1. rhombohedral InSnTe3 in R-3, Fe interstitial defect (Fe_{i}): an ML model of the study of a defect (r2SCAN+rVV10, against HSE06's band edges) (remark: further charges may be stable) defect formation energy E_f (E_F at midgap, most favorable chemical potentials) 0.84 eV
2. cubic AsCuPdPt8Rh6 in Fm-3m: ML-r2SCAN plasma frequency 4.90 eV